Estimates, from a fitted model

Subject: H<sub>2</sub>NiSe<sub>2</sub> ML-estimated refractive index
Hi, the value is 2.78.